Properties predicted by machine learning for possibly hypothetical materials

Th₃N₄ in Pnma, orthorhombic, Nb-on-Th substitution by ML-hybrid DFT (HSE06) (remark: further charges may be stable) → transition level ε(0/-) measured down from the CBM 0.01 eV